Learned estimates of DFT results for real and hypothetical materials (not first-principles results).

Task: estimate the ML-DFT-r2SCAN result for C solute in Al at 650 K.
Answer: ΔG_seg at grain boundaries -0.47 eV

Task: estimate the ML-r2SCAN+rVV10 with HSE06 band edges result for an Ag(110) contact to Bi2Se3 monolayer (remark: this method failed a lab check).
Answer: n-SBH -0.89 eV

Q: What does ML-HSE06 + spin-orbit coupling give for the Al0.8125Ga0.1875P/Al0.75Ga0.25As0.375P0.625 interface on a (110) AlAs0.0625P0.9375 substrate (remark: this method failed a lab check)?
A: The valence band lineup (first layer measured from the second layer) is -0.34 eV.

Task: estimate the ML-DFT-HSE06 result for rhombohedral Au1 Br2 Cs1 (R-3m, no. 166).
Answer: estimated VBM–CBM gap 4.53 eV